Moreover, Y2Si8Au has an ML-estimated melting point of 1237 kelvin.

Moreover, Ni2As has an ML-estimated melting point of 1194 kelvin.